Machine-learning estimates, not calculations

[estimated HSE06 hybrid DFT] baddeleyite-type hafnia, As_O–Cu_Hf complex: binding energy Eb (neutral defects, energy cost of separating the pair) = 5.29 eV
[surrogate HSE06 hybrid DFT] corundum (aluminum oxide), Be_Al–Zn_Al complex: binding energy Eb (Be_Al^+1 + Zn_Al^0 -> (Be_Al–Zn_Al)^+1, energy cost of separating the pair) = 0.5 eV
[surrogate HSE06 hybrid DFT] 3C-silicon carbide, Al_Si–Ba_C complex: binding energy Eb (neutral defects, energy cost of separating the pair) = 1.95 eV